Surrogate-model predictions

Within ML-r2SCAN, Re interstitial migration in zinc-blende AlAs (F-43m) (2+ charge state) is found to have a migration barrier of 1.45 eV.
Ge interstitial migration in zinc-blende BN (F-43m) (2+ charge state) was studied in surrogate r2SCAN, where its migration barrier equals 2.8 eV.
Within surrogate r2SCAN, Pt interstitial migration in zinc-blende BAs (F-43m) (2+ charge state) is found to have a migration barrier of 1.69 eV.
Within surrogate r2SCAN, Sn migration by the interstitial mechanism in YOF (R-3m) (rhombohedral, charge +4) is found to have a migration barrier of 2.44 eV.
Within surrogate r2SCAN, Cr interstitial migration in anatase TiO2 (I41/amd) (2+ charge state) is found to have a migration barrier of 0.95 eV.
Within ML-estimated r2SCAN, C interstitial migration in orthorhombic Si2N2O (Cmc21) (2- charge state) is found to have a migration barrier of 1.94 eV.
Vacancy-assisted diffusion of substitutional Mo on Zn sites in zinc-blende ZnTe (F-43m) (2- charge state) was studied in ML-r2SCAN, where its migration barrier equals 1.47 eV.
Te interstitial migration in α-quartz GeO2 (P3121) (2+ charge state) was studied in estimated r2SCAN, where its migration barrier equals 0.87 eV.
Within ML-estimated r2SCAN, Cr migration by the interstitial mechanism in Si (Fd-3m) (diamond-cubic, charge +1) is found to have a migration barrier of 0.75 eV.
Within surrogate r2SCAN, vacancy-assisted diffusion of substitutional F on Se sites in zinc-blende ZnSe (F-43m) (1+ charge state) is found to have a migration barrier of 2.24 eV.
Within ML-predicted r2SCAN, W interstitial migration in orthorhombic YF3 (Pnma) (3+ charge state) is found to have a migration barrier of 2.06 eV.
Within surrogate r2SCAN, vacancy-assisted diffusion of substitutional Br on O sites in α-quartz SiO2 (P3221) (3+ charge state) is found to have a migration barrier of 3.59 eV.
Within surrogate HSE06, Ba interstitial migration in bulk 2H-MoS2 (P63/mmc) (2+ charge state) is found to have a migration barrier of 1.41 eV.
Within surrogate r2SCAN, Sn migration by the interstitial mechanism in ZrO2 (P21/c) (monoclinic, charge +2) is found to have a migration barrier of 2.28 eV.
Within ML-HSE06, Pd migration by the interstitial mechanism in HfO2 (P21/c) (monoclinic, charge +2) is found to have a migration barrier of 3.71 eV.
Vacancy-assisted diffusion of substitutional N on Te sites in zinc-blende CdTe (F-43m) (1- charge state) was studied in ML-predicted HSE06, where its migration barrier equals 1.93 eV.
Vacancy-assisted diffusion of substitutional Cr on C sites in 3C-SiC (F-43m) (neutral charge state) was studied in ML-r2SCAN, where its migration barrier equals 5.74 eV.
Vacancy-assisted diffusion of substitutional Cl on O sites in bixbyite Y2O3 (Ia-3) (3+ charge state) was studied in ML-r2SCAN, where its migration barrier equals 1.81 eV.
Fe migration by the vacancy mechanism in NiSi (Pnma) (orthorhombic, on Si's site, paired with a vacancy of Si) was studied in ML-predicted r2SCAN, where its migration barrier equals 1.76 eV.
Within estimated r2SCAN, Ni interstitial migration in β-Ga2O3 (C2/m) (neutral charge state) is found to have a migration barrier of 0.36 eV.
Within ML-predicted r2SCAN, Co interstitial migration in rhombohedral LaAlO3 (R-3c) (3+ charge state) is found to have a migration barrier of 2.65 eV.
Within ML-estimated r2SCAN, Cr migration by the interstitial mechanism in WSe2 (P63/mmc) (bulk 2H, charge +2) is found to have a migration barrier of 1.12 eV.
Within ML-predicted r2SCAN, vacancy-assisted diffusion of substitutional Lu on Al sites in θ-Al2O3 (C2/m) (3- charge state) is found to have a migration barrier of 2.78 eV.
Within ML-estimated HSE06, Pt migration by the interstitial mechanism in InP (F-43m) (zinc-blende, charge 0) is found to have a migration barrier of 0.75 eV.
Ta interstitial migration in rutile SnO2 (P42/mnm) (2+ charge state) was studied in ML-r2SCAN, where its migration barrier equals 1.46 eV.
Si migration by the vacancy mechanism in GaSb (F-43m) (zinc-blende, on Ga's site, paired with a vacancy of Ga, charge -2) was studied in estimated r2SCAN, where its migration barrier equals 1.84 eV.
Vacancy-assisted diffusion of substitutional Pd on Ag sites in fcc Ag (Fm-3m) was studied in surrogate r2SCAN, where its migration barrier equals 0.76 eV.
In interstitial migration in rhombohedral LiTaO3 (R3c) (3+ charge state) was studied in ML-estimated r2SCAN, where its migration barrier equals 2.49 eV.
Mn migration by the interstitial mechanism in MgO (Fm-3m) (rock-salt, charge +1) was studied in estimated HSE06, where its migration barrier equals 0.38 eV.
Within ML-predicted HSE06, Te migration by the interstitial mechanism in Si3N4 (P63/m) (β-phase, charge 0) is found to have a migration barrier of 0.22 eV.
C interstitial migration in zircon-type HfSiO4 (I41/amd) (neutral charge state) was studied in surrogate r2SCAN, where its migration barrier equals 1.7 eV.
Within ML-predicted r2SCAN, As interstitial migration in tetragonal SrTiO3 (I4/mcm) (3+ charge state) is found to have a migration barrier of 1.04 eV.